Machine-learning estimates:

crystal, method, remark, result
amorphous Ge53O47, ML-HSE06, a learned potential made the glass, estimated band gap excluding tail states 2.4 eV
amorphous Sb44Ga12S29As15, ML-r2SCAN+D3, a learned potential made the glass, estimated band gap excluding tail states 1.2 eV
amorphous 33.6Al2O3–27.4La2O3–15.9Ga2O3–23TiO2 (mol%), ML-HSE06, a learned potential made the glass, estimated bandgap energy with band tails included 4.9 eV
amorphous 63.4Y2O3–15.2Sc2O3–12.5SiO2–8.9TiO2 (mol%), ML-r2SCAN, a learned potential made the glass, estimated bandgap energy with band tails included 3.8 eV
amorphous Ru93Ta7 oxide, ML-HSE06, a learned potential made the glass, estimated bandgap energy with band tails included 3.3 eV
amorphous Ge13Ga87, ML-r2SCAN+D3, a learned potential made the glass, estimated band gap excluding tail states 1.7 eV
amorphous Si12Te35Se53, ML-r2SCAN+D3, a learned potential made the glass, estimated band gap excluding tail states 1.3 eV
amorphous Si0.65Al0.29Y0.06O1.515N0.207, ML-r2SCAN, a learned potential made the glass, estimated bandgap energy with band tails included 3.9 eV
amorphous Ge30Ga17Si8Se29S16, ML-HSE06, a learned potential made the glass, estimated band gap excluding tail states 2.0 eV
amorphous Ge8Ga5Te87, ML-HSE06, a learned potential made the glass, estimated band gap excluding tail states 1.2 eV
amorphous As76La24 oxynitride with 32% N, ML-r2SCAN, a learned potential made the glass, estimated bandgap energy with band tails included 2.6 eV
amorphous Si0.87Ti0.13O1.687N0.209, ML-HSE06, a learned potential made the glass, estimated bandgap energy with band tails included 3.7 eV
amorphous 65Al2O3–35La2O3 (mol%), ML-HSE06, a learned potential made the glass, estimated bandgap energy with band tails included 5.2 eV
amorphous As45Sb12Si12Te31, ML-HSE06, a learned potential made the glass, estimated band gap excluding tail states 1.5 eV
amorphous Sb15Ge8Se77, ML-HSE06, a learned potential made the glass, estimated band gap excluding tail states 1.8 eV
amorphous 50.8Al2O3–33.3SiO2–15.8Sc2O3 (mol%), ML-HSE06, a learned potential made the glass, estimated bandgap energy with band tails included 5.5 eV
amorphous Si44La39Pt17 oxynitride with 31% N, ML-r2SCAN, a learned potential made the glass, estimated bandgap energy with band tails included 2.8 eV
amorphous As56Mg37Ti7 oxide, ML-HSE06, a learned potential made the glass, estimated bandgap energy with band tails included 4.5 eV
amorphous As10S90, ML-HSE06, a learned potential made the glass, estimated band gap excluding tail states 3.1 eV
amorphous Si0.74Al0.24Y0.02O1.431N0.293, ML-r2SCAN, a learned potential made the glass, estimated bandgap energy with band tails included 4.0 eV
amorphous 84.4TiO2–10.4Ga2O3–5.2Sc2O3 (mol%), ML-r2SCAN, a learned potential made the glass, estimated bandgap energy with band tails included 2.9 eV
amorphous Ta45Y28Si27 oxide, ML-HSE06, a learned potential made the glass, estimated bandgap energy with band tails included 5.0 eV
amorphous 35.4Al2O3–22Y2O3–31.5SiO2–11MgO (mol%), ML-r2SCAN, a learned potential made the glass, estimated bandgap energy with band tails included 4.4 eV
amorphous Sr0.55Si0.39Mg0.06O0.846N0.363, ML-HSE06, a learned potential made the glass, estimated bandgap energy with band tails included 3.3 eV